Ag1 Al1 F6 Zn1 [P-31c], Mn-on-Al substitution (Mn_Al), Δμ at the growth limit of lowest defect ΔHf by ML-r2SCAN with HSE06 band edges (remark: further charges may be stable) -> defect formation energy at mid-gap 0.07 eV
As1 Ge1 Se1 [C2/m], I-on-Se substitution (I_Se), Δμ at the growth limit of lowest defect ΔHf by ML-r2SCAN+rVV10 with HSE06 band edges (remark: further charges may be stable) -> defect formation energy at mid-gap 1.72 eV